Machine-learning estimates, not calculations

Nb(110)/OsP$_2$(010) by surrogate r2SCAN+rVV10 (remark: this method failed a lab check: work of separation) => separation work 4.15 J/m2
NbRu(101)/Pr$_2$O$_2$Te(101) by surrogate r2SCAN+rVV10 (remark: this method failed a lab check: work of separation) => separation work 1.45 J/m2
Pm-3m Cu3Au(111) on R-3m Ti5Al2C3(0001) by surrogate r2SCAN+rVV10 => separation work 4.03 J/m2
TaB(111)/SrHg(111) by surrogate r2SCAN+rVV10 => separation work 1.86 J/m2